Estimated by a model fitted to DFT

tetragonal Sn(110)/δ-Ni₂Si(100) was studied in estimated r2SCAN+rVV10, where its ideal work of separation (W_sep) equals 2.7 J m-2.
cubic MgAu(110)/orthorhombic CaTiO₃(100) was studied in estimated r2SCAN+rVV10 (remark: this method failed a lab check: work of separation), where its ideal work of separation (W_sep) equals 1.2 J m-2.